# Learned estimates of DFT results for real and hypothetical materials

We ran ML-r²SCAN+rVV10 on ThNF in Fmm2 and found that its electron effective mass is 1.08 m_e.